Formula; Space group; Theory; Hole mass [m0]
GaIn2CeBr6; No. 146; ML-r2SCAN+rVV10; 12.8
InFeLa3Te7; No. 173; ML-r²SCAN; 2.39
SrBi2SnO6; R3; ML-r²SCAN; 6.0
BiV2MnCa3AtO13; No. 163; ML-r2SCAN+U; 10.0
Bi12MoO20; C2; ML-r2SCAN+U; 10.9
Ba8AsP3Br4; R-3m; ML-r2SCAN+rVV10; 5.1
Mg3La2Sr2Ge2Sb2O17; No. 14; ML-r²SCAN; 5.4
V2YCaO6; No. 4; ML-r2SCAN+U; 6.1
Bi7Ag4AsSe12Br4; No. 155; ML-r2SCAN+rVV10; 0.82
BaSr2Y2CoO9; P21/c; ML-r2SCAN+U; 4.4
C20H20CdB2O8; No. 2; ML-r2SCAN+rVV10; 8.8
BiAgSF2; No. 63; ML-r2SCAN+rVV10; 1.30